Estimates for ideal, clean interfaces

formula & theory & remark & interfacial work of separation [J m⁻²] \\
\hline
Zr(10$\bar{1}$0) [P6$_3$/mmc]/Ga(111) [Cmce] stack & surrogate r2SCAN+rVV10 & - & 3.34 \\
LiGa(100) [Fd$\bar{3}$m]/PtGe$_2$(010) [Pnnm] stack & surrogate r2SCAN+rVV10 & - & 1.82 \\
YbSi$_2$(11$\bar{2}$0) [P6/mmm]/GaS(0001) [P6$_3$/mmc] stack & surrogate r2SCAN+rVV10 & this method failed a lab check: work of separation & 0.49 \\
AuZn(100) [Pm$\bar{3}$m]/Tm(0001) [P6$_3$/mmc] stack & surrogate r2SCAN+rVV10 & - & 3.58 \\
ZrSi$_2$(021) [Cmcm]/ThRh$_3$(110) [Pm$\bar{3}$m] stack & surrogate r2SCAN+rVV10 & - & 4.55 \\
P63/mmc Ti(0001) on Pnma BaI2(001) & surrogate r2SCAN+rVV10 & this method failed a lab check: work of separation & 0.98 \\
TiO2-ended SrTiO$_3$(001) with a Rh(001) overlayer & surrogate r2SCAN+rVV10 & this method failed a lab check: a work of adhesion's change between two substrates & 1.75 \\
Im-3m W(111) on P4/mmm FePd(101) & surrogate r2SCAN+rVV10 & - & 4.03 \\
Mo(100) [Im$\bar{3}$m]/NdMg$_2$(111) [Fd$\bar{3}$m] stack & surrogate r2SCAN+rVV10 & - & 3.17 \\
Sr(111) on ZrC(001) (rock salt structure) & surrogate r2SCAN+rVV10 & this method has passed no lab check, and failed one on pairs that react & 1.24 \\
F-43m ZnSe(110) on P63/mmc WS2(0001) & surrogate r2SCAN+rVV10 & - & 0.25 \\
Cu$_2$CdSiTe$_4$(110) [I$\bar{4}$2m]/LaYO$_3$(001) [Pnma] stack & surrogate r2SCAN+rVV10 & - & 0.94 \\
CoPt(001) [P4/mmm]/Ga$_2$AsP(100) [P$\bar{4}$m2] [zincblende (110)] stack & surrogate r2SCAN+rVV10 & this method failed a lab check: work of separation & 3.17 \\
Ag(111) [Fm$\bar{3}$m]/B$_{13}$C$_2$(0001) [R$\bar{3}$m] stack & surrogate r2SCAN+rVV10 & - & 2.24 \\
YSi$_2$(11$\bar{2}$0) [P6/mmm]/BaO$_2$H$_2$(001) [P2$_1$/c] stack & surrogate r2SCAN+rVV10 & this method failed a lab check: work of separation & 0.76 \\
LaRh(010) [Cmcm]/LaMg(111) [Pm$\bar{3}$m] stack & surrogate r2SCAN+rVV10 & - & 1.5 \\
TiB(101) with a Cd(0001) overlayer & surrogate r2SCAN+rVV10 & this method has passed no lab check, and failed one on pairs that react & 2.14 \\
GdAlO$_3$(001) [Pnma]/GeSe(001) [Pnma] stack & surrogate r2SCAN+rVV10 & - & 0.61 \\
NbAu$_2$(10$\bar{1}$1) [P6/mmm]/Tc(0001) [P6$_3$/mmc] stack & surrogate r2SCAN+rVV10 & - & 4.15 \\
YbHg(111) [Pm$\bar{3}$m]/TbMg(100) [Pm$\bar{3}$m] stack & surrogate r2SCAN+rVV10 & - & 2.1 \\
R-3m SnSb2Te4(0001) on Fm-3m CaF2(111) & surrogate r2SCAN+rVV10 & - & 0.19 \\
AgInSe$_2$(101) [I$\bar{4}$2d]/KCl(110) [Fm$\bar{3}$m] stack & surrogate r2SCAN+rVV10 & - & 0.3 \\
Ta$_2$Ni(211) [I4/mcm]/GeF$_2$(011) [P2$_1$2$_1$2$_1$] stack & surrogate r2SCAN+rVV10 & this method failed a lab check: work of separation & 2.81 \\
LiPd(10$\bar{1}$0) [P$\bar{6}$m2]/Mo$_2$B(001) [I4/mcm] stack & surrogate r2SCAN+rVV10 & - & 3.8 \\